{"formula": "BNbO4", "sg": "C2/c", "xc": "ML-r2SCAN meta-GGA", "hole polaron stabilization energy [meV]": 297}